Rough figures, taken from calculations and perturbed at random.

Within the approximate r2SCAN+rVV10 with HSE06 band edges approximation, the valence offset (film less substrate) for orthorhombic GaO2H (100)/orthorhombic CsO (010) takes the value -4.5 eV.
The approximate r2SCAN (VASP, relaxed, k points: 4) result for the segregation energy from the bulk of a-Ti0.50Ge0.50/Ge contact sample #2 with Ge-site S in the film (site #7, neighbors 4 × Ti, 1 × Ge) is about -3.1 eV.
Result for C(Al)–C(Al) in alpha-Al2O3 (No. 167) (remark: the host may rearrange around C_Al–C_Al(0); C_Al–C_Al(0) may not be converged), approximate DFT-HSE06 level, binding energy (positive if they attract) (between neutral defects): about 5.1 eV.
Turning to C(B)–V(B) in h-BN (No. 194) (remark: v_B can rearrange into a lower defect), the approximate DFT-HSE06 binding energy (positive if they attract) (between neutral defects) amounts to about 3.94 eV.
